At the ML-r2SCAN+rVV10 level, the (0001) surface of MgAl2As2 (R-3m) (from the bulk band edges) shows an ionisation energy of 3.50 eV.